Approximate values from a learned model for real and hypothetical materials (not simulated directly).

Y6Ti9GaCu3Pd8 [C2/m] by ML-r2SCAN meta-GGA -> estimated band gap 0.00 eV
a-Ta-Si-Sr-O (cation ratio Ta:Si:Sr = 77:13:10) by ML-HSE06 hybrid DFT (remark: a learned potential made the glass) -> estimated gap with tail states 4.72 eV
AlGaAs2(100) [P-4m2] [zincblende (110)] on top of GeS(001) [Pnma] by ML-r2SCAN+rVV10 (remark: this method failed a lab check) -> work of separation 0.54 J/m²
In0.8125Ga0.1875As0.625P0.375/InAs heterojunction (substrate: InP(001)) by ML-HSE06+SOC (remark: this method failed a lab check) -> hole barrier from the first layer into the second -0.25 eV